Learned estimates of DFT results (not first-principles results):

C20H26CuI4O8 in P-1 by ML-r²SCAN+rVV10 shifted to the HSE06 gap → onset of direct absorption at 10 per μm 3.91 eV
monoclinic CuGeV4O12 in C2, no. 5 by ML-r²SCAN+U → log moment slope with log volume 0.06
monoclinic Ag9Te6MoS10Br4 in P2_1, no. 4 by ML-r²SCAN+rVV10 → estimated least direct gap 0.77 eV
Cs4Lu4BeNb2O14 in P21 by ML-r²SCAN shifted to the HSE06 gap → refractive index at long wavelengths 1.91
Be2Cr6Br10F3 in P1 by ML-r²SCAN+rVV10 shifted to the HSE06 gap → refractive index at 589 nm 2.04
monoclinic AuO in C2/c, no. 15 by ML-r2SCAN meta-GGA → daylight through a 10 nm film 54.6 %
Ca2FeSbS6 in P21/c by ML-r²SCAN+U → estimated gap slope with log volume 0.84 eV
cubic Sc3Ag in Pm-3m, no. 221 by ML-r2SCAN meta-GGA → absorption of a small sphere in water (400 to 700 nm) 25.4 μm²/μm³
monoclinic Sr4La4Ni4Sn3As in C2, no. 5 by ML-r2SCAN meta-GGA → elastic constant (C33) 73 GPa
tetragonal FeNiPtSc in I-4m2, no. 119 by ML-r2SCAN meta-GGA → formation energy with spin-orbit coupling -0.59 eV/atom
monoclinic Cs10V4OF21 in P2_1/m, no. 11 by ML-r²SCAN+U → elastic constant (C33) 46 GPa
orthorhombic Y3Ir2In4 in I222, no. 23 by ML-r2SCAN meta-GGA → bulk over shear modulus 2.39
trigonal Mg3GaSnRh4 in P-31m, no. 162 by ML-r2SCAN meta-GGA → reflectance (550 nm) 53.2 %
tetragonal MnNi6O in P4/mmm, no. 123 by ML-r2SCAN meta-GGA → magnetisation 0.973 T
rhombohedral Sr4ScFe4Co4Ge10O2 in R3m, no. 160 by ML-r2SCAN meta-GGA → mean field temperature 824 K
monoclinic Tl2NpS3 in C2/m, no. 12 by ML-r²SCAN+rVV10 → distance to the next valence band of its spin 0.121 eV
Sr16Cd3HgSe20 in Pbcn by ML-r²SCAN and r²SCAN+rVV10 → electronic polarisability 85 Å³ per formula unit
ScPd5Au2 in Pbam by ML-r2SCAN meta-GGA → width of hyperbolic range 0.000 eV
trigonal Cs5Te8Pd2Rh18 in P-3, no. 147 by ML-r²SCAN+rVV10 → reflectance (550 nm) 50.0 %
monoclinic RbCu3Ag2As3F22 in Cm, no. 8 by ML-r2SCAN meta-GGA → elastic constant (C66) 8.2 GPa
monoclinic ordered Cs0.5Na0.5BaBO3 in C2/m, no. 12 by ML-r²SCAN shifted to the HSE06 gap → direct absorption at 589 nm 0.0 per μm
orthorhombic CaAg5Zn7 in Imm2, no. 44 by ML-r2SCAN meta-GGA → daylight through a 10 nm film 31.7 %
hexagonal Zr2SbC in P6_3/mmc, no. 194 by ML-r2SCAN meta-GGA → interband ε2 (5 eV) 10.3
hexagonal PdYPt4In2 in P-6m2, no. 187 by ML-r2SCAN meta-GGA → colour CIELAB (L*) 78.0